{"formula": "orthorhombic BaSi2NiWO9", "sg": "Cmc21", "xc": "ML-r2SCAN+U+rVV10", "lead of parallel spins over the best other order [meV per magnetic atom]": -2}
{"formula": "triclinic TiIr2O4", "sg": "P1", "xc": "ML-r2SCAN", "lead of parallel spins over the best other order [meV per magnetic atom]": 0}